To the reader: each result here is what a machine-learned model estimates the named functional would give, not a calculation or measurement. Some random noise has been added.

In the case of the RuAl(110)/CrB-type TaB(111) interface with F at 0.62 monolayer coverage (remark: not checked against measurements), the interfacial work of separation (both surfaces relaxed, impurity retained by the one that binds it more strongly) from surrogate r2SCAN is about 0.82 J/m2.
The table lists the surrogate r2SCAN film-substrate work of separation (including relaxation, with the impurity remaining on the surface where it is more stable) for the CuAu(101)/monoclinic tungsten trioxide-type WO3(001) boundary decorated with 5.5 atoms of P per square nanometre (remark: not checked against measurements) as 0.2 J/m2.
The surrogate r2SCAN prediction for the impurity-modified work of separation of Nb(110) on anti-CdI2-type Ta2C(01-11) with Cr at a dose of 6.9e14 cm^-2 where the two meet (remark: not checked against measurements) is about 4.3 J/m2.
For Sn(100) in contact with rock salt-type BaO(001) across an interface containing a sheet density of 4.4e14 B atoms per cm² (remark: this method failed a lab check: a work of adhesion's change between two substrates), we find the surrogate r2SCAN+rVV10 relaxed work of adhesion to be 1.51 J/m².
For the Bi(0001)-on-Ti-ended Ti2AlN(0001) (211 MAX structure) interface carrying 6.5 atoms/nm² of B (remark: not checked against measurements), the surrogate r2SCAN relaxed interfacial work of separation is 1.44 J/m2.
Surrogate r2SCAN predicts the film-substrate work of separation (including relaxation, with the impurity remaining on the surface where it is more stable) for the Ni(111)/VN(110) (rock salt structure) junction incorporating 0.42 ML of C (remark: not checked against measurements) to be about 3.4 J/m2.
Surrogate r2SCAN interfacial work of separation (both surfaces relaxed, impurity retained by the one that binds it more strongly) for Pd(111) deposited over Cl at 1/3 monolayer coverage on wurtzite-type ZnO(11-20) (remark: not checked against measurements): about 0.20 J/m2.
Surrogate r2SCAN predicts the interfacial work of separation for Ta(110) on fluorite-type CaF2(111) with 3.1e14 P atoms per square centimetre trapped beneath the film (remark: not checked against measurements) to be 0.4 J/m².
The surrogate r2SCAN+rVV10 result for the impurity-modified work of separation of Pd(001)/W2C(111) (ζ-Fe2N structure) with Cl at 5.1 atoms per nm² between film and substrate (remark: this method has passed no lab check, and failed one on pairs that react) is 0.9 J/m².
The short answer is that the surrogate r2SCAN impurity-modified work of separation for baddeleyite-type HfO2(-111) coated with Ru(0001), with N at 3/4 monolayer coverage at the boundary (remark: not checked against measurements) is 1.3 J/m2.
The surrogate r2SCAN prediction for the relaxed work of separation (cost per unit area of detaching the film, with the impurity on the more favourable face) of the Cr(110)/MgO(110) (rock salt structure) interface after the addition of an amount of H equivalent to 0.42 ML (remark: not checked against measurements) is 1.6 J/m2.
Result for Si-ended X1 oxyorthosilicate-type La2SiO5(010) coated with Au(111), with H at 11.3 atoms per nm² at the boundary (remark: this method failed a lab check: a work of adhesion's change between two substrates), surrogate r2SCAN+rVV10 level, work of separation (relaxed, with the impurity staying on whichever surface gives the lower energy): 0.4 J/m2.
Here the work of adhesion (energy per area to part the interface into relaxed surfaces, leaving the impurity where the energy is lower) for a film of Ag(111) on LaAlO3(10-14) (rhombohedral perovskite structure) with O at 11.1 atoms per nm² at the interface (remark: not checked against measurements) is given by surrogate r2SCAN as about 1.21 J/m².
The surrogate r2SCAN data give the relaxed work of separation (impurity left on the energetically preferred surface) for a film of NiAl(110) on FeB-type TiB(210) with an amount of N equivalent to 1/4 ML at the interface (remark: not checked against measurements) as 1.6 J/m2.
As for a film of In(101) on rock salt-type HfN(001) with F at 1 monolayer coverage at the interface (remark: not checked against measurements), the relaxed separation energy per unit area with surrogate r2SCAN comes out at 0.4 J/m2.
Our surrogate r2SCAN+rVV10 estimate of the work of separation after relaxation for baddeleyite-type ZrO2(111) covered first with H at 0.10 monolayer coverage and then with Ni(111) (remark: this method failed a lab check: a work of adhesion's change between two substrates) is 1.2 J/m².
